Re: ML-estimated refractive index of LaB2S4F
It's 2.5.
In GaCa3Li2O8 the ML-estimated highest phonon frequency is 90.2 meV at room temperature.